triclinic CHf3O8 (P1), at a temperature of 300 K by ML-r²SCAN => ω at 90% κ_ph accumulation 179 cm-1
rhombohedral HfO6PSc2 (R3) by ML-r²SCAN+U => elastic constant C13 78 GPa
tetragonal AlNi3 (I4/mcm) by ML-r²SCAN => elastic constant C66 125.5 GPa
cubic Al16Ru7Zr6 (Fm-3m) by ML-r²SCAN => average elastic wave velocity v_m 4.05 km s⁻¹
orthorhombic CuMg2O8V2 (Cmce) by ML-r²SCAN+U => highest LO phonon frequency at Γ 958 cm-1
orthorhombic Cu2O10Si3 (I222) by ML-r²SCAN => magnetization M 0.001 μB/atom
monoclinic BiGeISe2 (C2/m) by ML-r²SCAN+rVV10 => maximum phonon wavenumber 202 cm-1
monoclinic F6K3Pr (P21/c) by ML-r²SCAN + spin-orbit coupling (remark: 4f levels left out) => r2SCAN+SOC band gap 7.40 eV
orthorhombic CoFe6Ir (Cmmm) by ML-r²SCAN => minimum plasma frequency 4.91 eV
trigonal CrCu2Te3 (P3m1) by ML-r²SCAN+rVV10 => magnitude of the spin polarization at the Fermi level 17.7 %
orthorhombic Al4Au4Pd3 (Immm) by ML-r²SCAN => maximum plasma frequency 6.02 eV
monoclinic AgCa4Cu (C2/c) by ML-r²SCAN => optical reflectivity R at 450 nm 61.1 %
orthorhombic AlBeO6ScSn (Pna21) by ML-r²SCAN => bulk modulus −V(∂P/∂V) 194 GPa
orthorhombic Co2YZn10 (Fmmm) by ML-r²SCAN => imaginary relative permittivity (2nk) at 633 nm 23.2
RuAl (110) deposited on Nb2O5 (111) by ML-r²SCAN+rVV10 (remark: this method failed a lab check) => contact angle 119 deg
monoclinic BiGa2Ni6 (C2/m) by ML-r²SCAN => minimum plasma frequency 3.12 eV
Fm-3m TaN(100) on Pnma BaCu2Se2(100), fit 2 by ML-r²SCAN+rVV10 => shortest interfacial contact distance 2.11 Å
orthorhombic GdISe (Pmmn) by ML-r²SCAN+rVV10 and HSE06 => band center of the strongest IR absorption 144 cm-1
monoclinic As4MgSe8Zn (C2) by ML-HSE06 => n_max − n_min 0.579
tetragonal AgAl9Co2 (P4/mmm) by ML-r²SCAN => ε_2 at 0.75 eV excluding the intraband (Drude) term 53
monoclinic B2LuMo2 (C2/c) by ML-r²SCAN => elastic constant C13 136 GPa
orthorhombic Cr3Ir4O32PdSi8 (Pmm2) by ML-r²SCAN => atomic volume 10.8 A^3/atom
monoclinic C4CuO12Zn3 (C2/m) by ML-r²SCAN => hole DOS effective mass 6.0 m_0
trigonal CuO4Ti2 (P321) by ML-r²SCAN => unscreened free-carrier plasma energy ħω_p 1.20 eV
Li4GeSiO6 (Pmn21) by ML-r²SCAN shifted to the HSE06 gap => predicted absorption onset energy minus bandgap 0.293 eV
CaYNbVO6 (Pc) by ML-r²SCAN+U => D_calc 5.17 g/cc
Ba5Sn2Sb6 (Pbam), (010) surface by ML-r²SCAN+rVV10 => predicted surface band gap 0.06 eV
monoclinic Br2Cl4I12Rb6Zr3 (Cm) by ML-r²SCAN+rVV10 shifted to the HSE06 gap => refractive index at 589 nm for light polarized along c 2.10
Pnma SrZrO3(001) on I-42d CuGaS2(110) by ML-r²SCAN+rVV10 with HSE06 band edges => CBO (SrZrO3 relative to CuGaS2) 0.51 eV
GaB3As4 (I-42m), at 300 K by ML-r²SCAN+rVV10 => ω at 50% κ_ph accumulation 82.8 cm-1
orthorhombic GaNb4Pd2Sn (Cmcm) by ML-r²SCAN => maximum plasma frequency 4.05 eV
hexagonal CCaFO3Rb (P-62m) by ML-r²SCAN => absolute value of the hydrostatic piezoelectric charge coefficient 0.03 pC/N